# Learned estimates of DFT results for materials that may not exist (not simulated directly)

ML-r2SCAN+D4 predicts that the (010) surface of C14H8I2 [C2/c] has a surface energy of 0.07 J m-2.
ML-r2SCAN meta-GGA gives the (131) face of IrAl6 [Cmcm, No. 63] a surface energy of 1.11 J m-2.